At the ML-r2SCAN+rVV10 level, GeRbTe2 (#14) shows a predicted energy band gap of 0.95 eV. According to an ML model of a dielectric-dependent hybrid+SOC, the PbHfO3/Sr0.5Ca0.5HfO3 heterojunction grown on PbSn0.5Ti0.5O3(001) (remark: this method failed a lab check) has a valence band lineup (PbHfO3 measured from Sr0.5Ca0.5HfO3) of 1.22 eV. According to ML-r2SCAN, the La–Ni antisite pair in Au3La3Ni (#44) (charge: 0) has an antisite pair formation energy (nearby sites) of 2.39 eV. According to ML-HSE06, Be3CdN2O3Si (#12) has an electronic part of the relative permittivity (εel) of 3.68. According to ML-r2SCAN+rVV10, Ga3NbO7 (#63) has an average electron effective mass of 1.23 mₑ. At the ML-optB86b-vdW level, As7Ba2NaY4Zr2 (#187) shows a predicted energy band gap of 0.00 eV. At the ML-r2SCAN level, Tl4Pb6O12S (I-43m) (temperature: 300) shows an average lattice thermal conductivity κL at room temperature without isotope scattering (Boltzmann transport equation, r2SCAN) of 0.71 W m⁻¹ K⁻¹. According to ML-r2SCAN, a-Si0.49Na0.23K0.24Li0.04O1.23 (remark: a learned potential made the glass) has a static k value of 6.16. At the ML model of a learned potential level, a-S0.51Ge0.37Sb0.12 shows a ρ of 3.70 g/cm³. At the ML-r2SCAN with HSE06's shift level, amorphous Te70Ca30 oxide (remark: a learned potential made the glass; this method failed a lab check) shows a predicted optical band gap (Tauc) of 3.78 eV. According to ML-r2SCAN, quasi-harmonic to first order, Co6Fe12NbSc3 (#10) has an αV/3 at room temperature (r2SCAN) of 9.6 10⁻⁶/K. According to an ML model of a learned potential, a-Si0.74Y0.12La0.08Sc0.06O1.87 has a ρ of 2.96 g/cm³. At the ML-r2SCAN+rVV10 level, Im-3m Li(110) on P63/mcm Y5Ge3(10-10) (remark: this method failed a lab check) shows an interfacial work of separation of 1.57 J/m². At the ML-r2SCAN level, Co3TiY2 (#166) shows a bulk modulus B0 of 100 GPa. At the ML-r2SCAN+rVV10 level, dilute-limit Sb incorporation in elemental bismuth (Bi) (#166) shows a solution enthalpy referenced to the pure solute element of 0.09 eV. At the ML-HSE06 on a learned potential's paths level, Se hopping between interstitial positions in La2Se4Sr (#63) (path: the easiest) shows a migration energy barrier of 0.43 eV. According to ML-r2SCAN, C7Ta4Ti3 (#146) has a predicted energy band gap of 0.00 eV. According to ML-r2SCAN+rVV10 with HSE06 band edges, a Zr (0001) contact to KHoS2 (10-11) (remark: this method failed a lab check; 4f levels left out) has an n-type barrier height of 0.35 eV. According to ML-r2SCAN, NZr8 (#51) has a formation energy from the elements of -0.44 eV/atom. According to ML-r2SCAN+rVV10, CsRb7IBr7 (Cmmm) (remark: without LO-TO splitting) has an ω_max(Γ) of 130 cm-1. According to ML-r2SCAN+rVV10 with HSE06 band edges, an AlGaAs2 (112) [zincblende (110)]/Si (110) junction, lattice match 2 has a valence band lineup (AlGaAs2 measured from Si) of -0.23 eV. At the ML-r2SCAN+U level, C7H10N2O6 (#15) (remark: without LO-TO splitting) shows an ω_max(Γ) of 3365 cm-1. According to ML-HSE06, Ba4Ir2NaO12Y (#166) has a predicted energy band gap of 1.79 eV. According to ML-r2SCAN, YAg3Se4 (I-42m) has a resistivity ρ at 300 K of 106 micro-ohm cm.